Estimates for ideal, clean interfaces

hexagonal carbon(0001)/hexagonal gallium nitride (0001)A by ML-predicted r2SCAN+rVV10 (remark: this method failed a lab check: work of separation) => work of separation 0.49 J/m²
Pm-3m Ti3InN(111) on Pm-3m MgPd(111) by ML-predicted r2SCAN+rVV10 => work of separation 3.11 J/m²
P-3m1 PtTe2(0001) on Fm-3m DyH2(111) by ML-predicted r2SCAN+rVV10 => work of separation 1.22 J/m²
Fm-3m CaSe(100) on I-42d MgGeAs2(001) by ML-predicted r2SCAN+rVV10 => work of separation 0.64 J/m²
F-43m ScNiSb(100) on F-43m NbRuSb(100) by ML-predicted r2SCAN+rVV10 => work of separation 3.72 J/m²
cubic zinc sulfide (110)/copper niobium sulfide (100) by ML-predicted r2SCAN+rVV10 => work of separation 0.58 J/m²
YGa2(10-11)/silver subfluoride (01-11) by ML-predicted r2SCAN+rVV10 => work of separation 2.05 J/m²
zirconium(10-11)/Pt6Si5(001) by ML-predicted r2SCAN+rVV10 => work of separation 4.33 J/m²
PtAl(110)/lithium(110) by ML-predicted r2SCAN+rVV10 => work of separation 2.68 J/m²
zinc(0001)/diiridium phosphide (100) by ML-predicted r2SCAN+rVV10 => work of separation 3.57 J/m²
Fddd TiSi2(010) on Fd-3m LiZn(110) by ML-predicted r2SCAN+rVV10 => work of separation 2.16 J/m²
P6222 TaGe2(10-11) on Pm-3m HoMg(100) by ML-predicted r2SCAN+rVV10 => work of separation 3.04 J/m²
titanium monoselenide (10-10)/lutetium titanate (110) by ML-predicted r2SCAN+rVV10 (remark: this method failed a lab check: work of separation) => work of separation 0.84 J/m²
Ta2AlC(0001)/barium carbonate (100) by ML-predicted r2SCAN+rVV10 (remark: this method failed a lab check: work of separation) => work of separation 1.36 J/m²
P-3m1 Ag2F(10-10) on Pm-3m HoRh(111) by ML-predicted r2SCAN+rVV10 => work of separation 3.14 J/m²
Fm-3m LiI(110) on I41/amd TiO2(112) by ML-predicted r2SCAN+rVV10 => work of separation 0.44 J/m²
P63/mmc Ta2GaC(0001) on Fm-3m NaF(100) by ML-predicted r2SCAN+rVV10 (remark: this method failed a lab check: work of separation) => work of separation 0.44 J/m²
molybdenum disilicide (101)/AlB2-type yttrium disilicide (10-11) by ML-predicted r2SCAN+rVV10 => work of separation 2.09 J/m²
Pm-3m CoGa(110) on C2/m CuAl(10-1) by ML-predicted r2SCAN+rVV10 => work of separation 3 J/m²
cobalt disilicide (110)/Gd2BiO2(001) by ML-predicted r2SCAN+rVV10 => work of separation 2.57 J/m²
ruthenium aluminide (110)/rhenium(10-11) by ML-predicted r2SCAN+rVV10 => work of separation 5.21 J/m²
hafnium disilicide (010)/Hf5Te4(110) by ML-predicted r2SCAN+rVV10 => work of separation 2.01 J/m²
arsenic telluride (001)/SrCaGe(001) by ML-predicted r2SCAN+rVV10 => work of separation 1.3 J/m²
scandium trialuminide (100)/ZrRh3(111) by ML-predicted r2SCAN+rVV10 => work of separation 4.41 J/m²